ML estimates for known or invented materials (not calculations):

compound; space group; method; predicted band gap [eV]
Nb3CaN; Cmcm, orthorhombic; ML-HSE06; 0.00
FeCuC; P3m1, trigonal; ML-r²SCAN; 0.00